Surrogate-model predictions

Calculations on the I4/mmm TiAl₃(001)/Pbam Bi₂Al₄O₉(010) interface with ML-r2SCAN+rVV10 (remark: this method failed a lab check: work of separation) yield an ideal work of separation of 1.63 J m-2.